Estimates, from a fitted model

Columns: ML-estimated average atomic volume [Å³]; ML-estimated highest phonon frequency ω_max [cm⁻¹]
BaGd2Si2O7F2 is 13.39 960
TaGaFe1.4Ni0.6 is 13.22 290
Dy2NiGe4O12 is 12.73 900
Rb5Se12Au is 32.0 270
RbZnBF6 is 14.16 1000
SbH6Cl4O5N is 14.42 3300
H6Sn4S3N2 is 17.26 2300
Eu2CaCr2AgF14 is 13.51 620